Formula & Symmetry & Functional & Unscreened Drude plasma energy [eV] \\
\hline
Sn7 Y3 & Cmmm & ML-DFT (r2SCAN) & 4.09 \\
Pt1 S4 Sc2 & Immm & ML-r2SCAN+rVV10 & 2.35 \\
Fe1 Hf1 Y3 & Pm-3m & ML-DFT (r2SCAN) & 3.11 \\
Sc2GaB2 & P4/mmm & ML-DFT (r2SCAN) & 4.40 \\
La4CTeSe2 & P-43m & ML-DFT (r2SCAN) & 2.62 \\
As3 C1 Nb3 & Cmcm & ML-DFT (r2SCAN) & 2.95 \\
Ag1 Sc15 & P-6m2 & ML-DFT (r2SCAN) & 1.71 \\
Co1 Hf14 Y1 & Amm2 & ML-DFT (r2SCAN) & 2.14 \\
Pt2 Y3 Zn9 & R-3m & ML-DFT (r2SCAN) & 3.68 \\
Br1 F2 Ni1 & R-3m & ML-r2SCAN+U+rVV10 & 4.59 \\
Ir1 La2 Mo8 & P4/mmm & ML-DFT (r2SCAN) & 4.17 \\
Al4 Pt1 Rh1 Sr2 & Amm2 & ML-DFT (r2SCAN) & 4.12 \\
Ca2La2Mg2In5Ag & Cc & ML-DFT (r2SCAN) & 2.40 \\
Al1 La2 Mg3 Pt1 Zn3 & P2$_{1}$/m & ML-DFT (r2SCAN) & 3.58 \\
Au8 Cu1 Ga2 & C2/m & ML-DFT (r2SCAN) & 6.21 \\
Au1 Ga12 Ni2 Sr4 Zn3 & Pmma & ML-DFT (r2SCAN) & 3.77 \\